Predictions of a model fitted to DFT for real and hypothetical materials (not first-principles results)

crystal & theory & interface energy [J/m²] \\
\hline
InGaP2(110)/ZrPd3 interface & ML-r²SCAN & 0.86 \\
ErAu2 on N-terminated diamond(110) & ML-r²SCAN & 5.00 \\
ZnTe(110)/LaRh3 interface & ML-r²SCAN & -0.40 \\
HfPd3 on BeTe(001) & ML-r²SCAN & 1.25 \\
Zr5Si3 on c-BN(001) & ML-r²SCAN & 3.40 \\
Pt2Si on InAs(001) & ML-r²SCAN & 0.88 \\
Si(111)/PtIn2 interface & ML-r²SCAN & 0.64 \\
Re on Si(111) & ML-r²SCAN & 0.86 \\
AlN(10-10)/Ti3Pt5 interface & ML-r²SCAN & 2.05 \\
CdTe(110)/LaCu2 interface & ML-r²SCAN & -1.09 \\
α-Ga2O3(0001)/TiCu interface & ML-r²SCAN & -3.70 \\
Cd2SeTe(110)/Er interface & ML-r²SCAN & -2.66 \\